Task: estimate the ML-r²SCAN+rVV10 with HSE06 band edges result for chalcopyrite copper aluminum ditelluride (103) covered by cubic TiIr₃(100), lattice match 4 (remark: this method failed a lab check).
Answer: Schottky barrier height for electrons 1.61 eV

Task: estimate the ML-DD-r²SCANH with spin-orbit coupling result for Lu5 O4 Rb5 S6 [I4₁/amd, no. 141].
Answer: estimated band gap 4.20 eV

Task: estimate the ML-r²SCAN+rVV10 result for bilayer NiAs2S4 (remark: this method failed a lab check).
Answer: work of adhesion (Wad) 0.324 J m-2

Task: estimate the ML-r²SCAN+U, with HSE06's ε∞ result for O15 Sr5 V3 [P1̄, no. 2].
Answer: static dielectric constant 11.4

Task: estimate the ML-r²SCAN+rVV10 result for a neutral Zn vacancy in ZnSe2 [Pa-3] (Zn-rich).
Answer: formation energy 1.80 eV

Task: estimate the ML-r2SCAN meta-GGA result for the (011̄2) surface of Ga1 O6 Sb1 Zn2 [R3̄, no. 148].
Answer: E_surf 1.36 J m-2

Q: What does ML-r²SCAN and r²SCAN+rVV10 give for BaGeS3 [C2/c]?
A: The ε_inf is 4.74.

Task: estimate the ML-r2SCAN meta-GGA result for Ba3AlInPd9Pt [P2/m].
Answer: bare plasma frequency ωpl 2.21 eV

Q: What does ML-r2SCAN meta-GGA give for the (011̄1) surface of Ir1 Pt4 Rh7 [P3̄m1, no. 164]?
A: The E_surf is 2.15 J m-2.

Task: estimate the ML-r2SCAN meta-GGA result for the antimony–titanium anti-site defect pair in Sb1 Ti3 [I4̄, no. 82] (charge: 0).
Answer: energy cost of swapping two nearby atoms 2.34 eV

Task: estimate the ML-r2SCAN meta-GGA result for Si-Mg-Al-O glass (cation ratio Si:Mg:Al = 73:16:11) (remark: a learned potential made the glass).
Answer: static k value 5.00

Task: estimate the ML-r²SCAN with hybrid band edges result for amorphous SnO2 on InGaAs2 (remark: a learned potential made the glass; this method failed a lab check).
Answer: conduction band step from InGaAs₂ to SnO₂ -0.48 eV